# Estimates from a network trained on simulations for materials that may not exist (not simulated directly)

ML-r²SCAN+D3 predicts that amorphous Se-Ge-Si-S (19 at.% Ge, 14 at.% Si and 13 at.% S, balance Se) (remark: a learned potential made the glass) has a formation energy of -0.30 eV/atom.

ML-HSE06 predicts that amorphous TaSiON (21.8 at.% Ta, 12.3 at.% Si, 39.5 at.% O and 26.4 at.% N) (remark: a learned potential made the glass) has a predicted gap with tail states of 3.15 eV.